{"compound": "Sm3IrO7 (samarium iridium oxide)", "space_group": "Pm", "system": "Sm-on-Ir antisite (Sm_{Ir})", "method": "ML-r2SCAN with HSE06 band edges", "remark": "further charges may be stable; 4f levels left out", "E(0/−) - E_VBM [eV]": 0.55}
{"compound": "barium trisulfide (BaS3)", "space_group": "P-42_1m", "system": "H interstitial (H_{i})", "method": "ML-HSE06", "remark": "further charges may be stable", "E(0/−) - E_VBM [eV]": 1.14}
{"compound": "In4CdP4Se", "space_group": "R3m", "system": "P-site C (C_{P})", "method": "ML-r2SCAN+rVV10 with HSE06 band edges", "remark": "further charges may be stable", "E(0/−) - E_VBM [eV]": 0.03}
{"compound": "K3LiPa2S6 (potassium lithium protactinium sulfide)", "space_group": "P-1", "system": "S vacancy defect (v_{S})", "method": "ML-r2SCAN+rVV10 with HSE06 band edges", "remark": "further charges may be stable", "E(0/−) - E_VBM [eV]": 1.90}
{"compound": "Cu2RaGeS4", "space_group": "Pmn21", "system": "Cu vacancy", "method": "ML-HSE06", "remark": "further charges may be stable", "E(0/−) - E_VBM [eV]": 0.09}
{"compound": "Sr2Cu2WS5", "space_group": "C2/c", "system": "Na on Sr's site", "method": "ML-HSE06", "remark": "further charges may be stable", "E(0/−) - E_VBM [eV]": 0.15}
{"compound": "MgZn2Te3 (magnesium zinc telluride)", "space_group": "Cc", "system": "Mg-site Li (Li_{Mg})", "method": "ML-DD-RSH-CAM", "remark": "further charges may be stable", "E(0/−) - E_VBM [eV]": 0.15}
{"compound": "iridium(IV) oxide (IrO2)", "space_group": "P2_1/c", "system": "Ir-site vanadium", "method": "ML-PBE0", "remark": "further charges may be stable", "E(0/−) - E_VBM [eV]": 1.04}
{"compound": "Al2Te5 (aluminum telluride)", "space_group": "C2/m", "system": "Te-site F (F_{Te})", "method": "ML-r2SCAN+rVV10 with HSE06 band edges", "remark": "further charges may be stable", "E(0/−) - E_VBM [eV]": 0.76}
{"compound": "silver bismuth diselenide (AgBiSe2)", "space_group": "R-3m", "system": "Bi-site Sn (Sn_{Bi})", "method": "ML-HSE06", "remark": "further charges may be stable", "E(0/−) - E_VBM [eV]": 0.22}
{"compound": "Li5TaO5 (lithium tantalum oxide)", "space_group": "C2/m", "system": "O-site N (N_{O})", "method": "ML-HSE06", "remark": "further charges may be stable", "E(0/−) - E_VBM [eV]": 1.68}
{"compound": "CsK3Zn2Sn2 intermetallic", "space_group": "Pm", "system": "Zn vacancy defect (v_{Zn})", "method": "ML-DD-RSH-CAM", "remark": "further charges may be stable", "E(0/−) - E_VBM [eV]": 0.62}